# Values estimated by a neural network for materials that may not exist (not simulated directly)

Calculations on the crystalline Tc3OsN4/alumina interface, interfacial oxygen 2 nm⁻² with ML-r2SCAN (remark: a learned potential made the glass; this method failed a lab check) yield an effective work function of 4.72 eV.

Calculations on the Ta3Sb/zirconia interface with ML-r2SCAN (remark: a learned potential made the glass; this method failed a lab check) yield an effective work function of 4.14 eV.

Calculations on the largely disordered aluminum/zirconia interface, interfacial oxygen 7 nm⁻² with ML-r2SCAN (remark: a learned potential made the glass; this method failed a lab check) yield an effective work function of 3.48 eV.

With ML-r2SCAN, we obtain for the W3Zn/silica interface (remark: a learned potential made the glass; this method failed a lab check) an effective work function of 4.10 eV.

With ML-r2SCAN, we obtain for the Ga3Ti/alumina interface (remark: a learned potential made the glass; this method failed a lab check) an effective work function of 4.09 eV.

Calculations on the largely disordered Au3Cr/alumina interface, interfacial oxygen 4.5 nm⁻² with ML-r2SCAN (remark: a learned potential made the glass; this method failed a lab check) yield an effective work function of 5.88 eV.

Calculations on the TiY/hafnium oxide interface with ML-r2SCAN (remark: a learned potential made the glass; this method failed a lab check) yield an effective work function of 3.30 eV.

Calculations on the hafnium/hafnium silicate interface with ML-r2SCAN (remark: a learned potential made the glass; this method failed a lab check) yield an effective work function of 3.89 eV.

With ML-r2SCAN, we obtain for the MnGa/zirconia interface (remark: a learned potential made the glass; this method failed a lab check) an effective work function of 4.07 eV.

With ML-r2SCAN, we obtain for Al3V on amorphous Al2O3 (remark: a learned potential made the glass; this method failed a lab check) an effective work function of 3.70 eV.

With ML-r2SCAN, we obtain for NbV on amorphous SiO2 (remark: a learned potential made the glass; this method failed a lab check) an effective work function of 3.93 eV.

With ML-r2SCAN, we obtain for the largely disordered MgMo/zirconia interface, interfacial oxygen 2 nm⁻² (remark: a learned potential made the glass; this method failed a lab check) an effective work function of 3.56 eV.